Estimates for ideal, clean interfaces

Li3Sb(100) (Fm-3m)/MgTe(10-10) (P6_3mc) interface by surrogate r²SCAN+rVV10 => W_sep 0.8 J m-2